Learned estimates of DFT results for possibly hypothetical materials (not simulated directly)

When BaRa<sub>3</sub>Hg<sub>4</sub>F<sub>16</sub> (space group P-1) is calculated with ML-HSE, the predicted energy band gap is 4.13 eV.
We ran ML-r²SCAN+U on a neutral O-site vacancy in BaCr<sub>2</sub>O<sub>6</sub> (space group Cmcm) (oxygen-rich environment) and found that its formation enthalpy is 2.54 eV.
We ran an ML model of a dielectric-dependent hybrid + SOC on the junction between KNbO<sub>3</sub> and KTa<sub>x</sub>Sb<sub>1−x</sub>O<sub>3</sub> (x = 0.5) on a (001) LaScO<sub>3</sub> substrate (remark: this method failed a lab check) and found that its valence band step from KTa<sub>0.5</sub>Sb<sub>0.5</sub>O<sub>3</sub> to KNbO<sub>3</sub> is 0.51 eV.
We ran ML-r²SCAN+rVV10 with HSE06 band edges on a WB<sub>2</sub> (0001) [P6<sub>3</sub>/mmc] contact to Rb<sub>2</sub>ZnCl<sub>4</sub> (011) [Pnma] (remark: this method failed a lab check) and found that its E<sub>c</sub> − E<sub>F</sub> at the interface is 1.82 eV.
When CaAuF<sub>6</sub> (space group P-1) is calculated with ML-HSE, the optical dielectric constant is 2.89.
We ran ML-HSE on SnIn<sub>4</sub>Bi<sub>4</sub>Se (space group R3m) and found that its predicted energy band gap is 0.00 eV.
When Sm<sub>2</sub>MgSeO<sub>6</sub> (space group P2<sub>1</sub>/c) is calculated with ML-PBEsol+U, the optical dielectric constant is 4.96.
We ran ML-r²SCAN+rVV10 on NaCaInBr<sub>6</sub> (space group P-31c) and found that its K<sub>0</sub> is 19.8 GPa.